Estimated by a model fitted to DFT

tetragonal PaAs₂(001)/tetragonal WB(112) junction by ML-predicted r²SCAN+rVV10 → separation work 2.23 J/m^2
tetragonal LaOCl(001)/rocksaline MgMoN₂(101̄2) junction by ML-predicted r²SCAN+rVV10 → separation work 0.81 J/m^2
cubic ScPt(111)/pyrite-type PdSb₂(111) junction by ML-predicted r²SCAN+rVV10 → separation work 2.93 J/m^2
P-3m1 Ta2C(10-10) on P63/mmc C(0001) by ML-predicted r²SCAN+rVV10 → separation work 1.87 J/m^2
rhombohedral As(0001)/tetragonal Ta₅Si₃(110) junction by ML-predicted r²SCAN+rVV10 → separation work 2.44 J/m^2
hexagonal VB₂(101̄2)/chalcopyrite CuAlTe₂(001) junction by ML-predicted r²SCAN+rVV10 (remark: this method failed a lab check: work of separation) → separation work 2.32 J/m^2
cubic AlAs(110)/4H-CdBr₂(0001) junction by ML-predicted r²SCAN+rVV10 → separation work 0.17 J/m^2
cubic Pd₃Sn(111)/trigonal GaAsO₄(0001) junction by ML-predicted r²SCAN+rVV10 (remark: this method failed a lab check: work of separation) → separation work 1.34 J/m^2